Y₂InAl₂ (space group P4/mbm) by ML-r2SCAN -> average linear thermal expansivity at room temperature 12.4 ×10⁻⁶ K⁻¹
CaMgGe (space group P4/nmm) by ML-r²SCAN, quasi-harmonic to first order -> average linear CTE at room temperature (r2SCAN) 15.9 ×10⁻⁶ K⁻¹